A fitted model's guesses for real and hypothetical materials.

crystal; symmetry; case; method; remark; result
Si (111) contacted by MoN, with Pd segregation; -; -; ML-r2SCAN meta-GGA; -; interface energy per unit area -3.03 J/m2
Cs3Ti2Br9; Cmc21, No. 36; -; ML-r2SCAN+U+rVV10; -; hole effective mass 10.5 m0
Pu2NbTl4I9F8; C2/m; -; ML-r2SCAN+rVV10; -; hole effective mass 1.34 m0
Hf2Ni6Ga; P-3m1, No. 164; -; ML-r2SCAN meta-GGA; -; unscreened plasma frequency 3.51 eV
Zr5CuGe3; P-62c, No. 190; -; ML-r2SCAN meta-GGA; -; E_f -0.76 eV per atom
lanthana; P-3m1, No. 164; Zr at the La position (ZrLa); ML-r2SCAN with HSE06 band edges; further charges may be stable; (0/-1) charge transition level above the VBM 4.84 eV
Al11O15Sb; P1; -; ML-HSE06 hybrid DFT; -; predicted band gap 3.24 eV
Zr-terminated SrZrO3 (101)–Fe (110) interface; -; -; ML-r2SCAN+rVV10; this method failed a lab check; work of separation 1.73 J/m2
TiB2 on InP(001); -; -; ML-r2SCAN meta-GGA; -; interface energy per unit area 1.88 J/m2
Bi2In4S9 (100) on a Bi2MoO6 (110) substrate; -; -; ML-r2SCAN+rVV10 with HSE06 band edges; -; valence band offset (Bi2In4S9 relative to Bi2MoO6) 0.63 eV
Ta11RuRh24; C2, No. 5; -; ML-r2SCAN meta-GGA; -; predicted band gap 0.00 eV
Ga2AsSb (001) contacted by BeAu; -; -; ML-r2SCAN meta-GGA; -; interface energy per unit area 0.68 J/m2